Surrogate-model predictions

With estimated r2SCAN+rVV10, we obtain for Li(110) on N-ended MoN(11−20) (δ-MoN structure) (remark: this method has passed no lab check, and failed one on pairs that react) a work of interfacial separation per unit area of 2.29 J/m^2.
With estimated r2SCAN+rVV10, we obtain for orthorhombic SrN6 (011) with a tetragonal Sn (110) overlayer (remark: this method failed a lab check: work of separation) an interface separation energy of 0.3 J/m^2.
Calculations on tetragonal ZnSnAs2 (100) with an orthorhombic Ba2In2O5 (100) overlayer with estimated r2SCAN+rVV10 yield an interface separation energy of 3.08 J/m^2.
With estimated r2SCAN+rVV10, we obtain for orthorhombic SiS2 (110) with a cubic Nb3Sn (110) overlayer (remark: this method failed a lab check: work of separation) an interface separation energy of 1.72 J/m^2.
Calculations on tetragonal Zr2Ni (110) with an orthorhombic TiGe2 (010) overlayer with estimated r2SCAN+rVV10 yield an interface separation energy of 3.87 J/m^2.
Calculations on rhombohedral Ba3As2O8 (0001) with a tetragonal CuAl2 (110) overlayer with estimated r2SCAN+rVV10 (remark: this method failed a lab check: work of separation) yield an interface separation energy of 0.78 J/m^2.
Calculations on antifluorite Ir2P (100) with a monoclinic CuAl (10-1) overlayer with estimated r2SCAN+rVV10 yield an interface separation energy of 5.3 J/m^2.
Calculations on R-3m Ge4As2Te7(0001) on Fm-3m Cs2TeCl6(111) with estimated r2SCAN+rVV10 yield an interface separation energy of 0.21 J/m^2.
Calculations on Pnma TiSi(110) on Pnma Ca2Ge(011) with estimated r2SCAN+rVV10 (remark: this method failed a lab check: work of separation) yield an interface separation energy of 1.67 J/m^2.
With estimated r2SCAN+rVV10, we obtain for Nowotny–Juza LiZnN (100) with a hexagonal NiSb (0001) overlayer (remark: this method failed a lab check: work of separation) an interface separation energy of 1.93 J/m^2.
Calculations on matlockite-type NdOCl (001) with a MoSi2-type OsAl2 (001) overlayer with estimated r2SCAN+rVV10 yield an interface separation energy of 0.4 J/m^2.
Calculations on hexagonal TaS2 (0001) with a monoclinic Pd7Se2 (001) overlayer with estimated r2SCAN+rVV10 yield an interface separation energy of 1.28 J/m^2.
With estimated r2SCAN+rVV10, we obtain for Pnma Ca2Ge(001) on I41/a CaWO4(001) an interface separation energy of 0.94 J/m^2.
Calculations on Cmcm La3TaO7(001) on Pnma SrTa2O6(100) with estimated r2SCAN+rVV10 yield an interface separation energy of 1.35 J/m^2.
Calculations on 4H SiC (10-10) with a rhombohedral perovskite CsGeI3 (11-20) overlayer with estimated r2SCAN+rVV10 yield an interface separation energy of 1.01 J/m^2.
With estimated r2SCAN+rVV10, we obtain for hexagonal V2AlC (10-10) with a tetragonal Ta3B2 (110) overlayer an interface separation energy of 3.15 J/m^2.
With estimated r2SCAN+rVV10, we obtain for cubic LaAlO3 (110) with a cubic LiZn (100) overlayer (remark: this method failed a lab check: work of separation) an interface separation energy of 1.11 J/m^2.
With estimated r2SCAN+rVV10, we obtain for F-43m ZnS(110) on Pm-3m SrZrO3(100) an interface separation energy of 0.76 J/m^2.
With estimated r2SCAN+rVV10, we obtain for Na (110) on LiCl (001) (remark: this method failed a lab check: a work of adhesion's change between two substrates) a work of interfacial separation per unit area of 0.25 J/m^2.
With estimated r2SCAN+rVV10, we obtain for cubic SnTe (111) with a bct In (001) overlayer (remark: this method failed a lab check: work of separation) an interface separation energy of 0.59 J/m^2.
With estimated r2SCAN+rVV10, we obtain for P6/mmm La10Si8O3(10-10) on Imm2 Cu2GeTe3(121) an interface separation energy of 1.9 J/m^2.
With estimated r2SCAN+rVV10, we obtain for Ag (001) on B-terminated ScB2 (11−21) (remark: this method has passed no lab check, and failed one on pairs that react) a work of interfacial separation per unit area of 2.22 J/m^2.
With estimated r2SCAN+rVV10, we obtain for tetragonal Nb3B2 (110) with a CrB-type TaB (001) overlayer an interface separation energy of 5.96 J/m^2.
Calculations on cubic PrB6 (111) with a face-centered cubic Au (100) overlayer with estimated r2SCAN+rVV10 yield an interface separation energy of 1.84 J/m^2.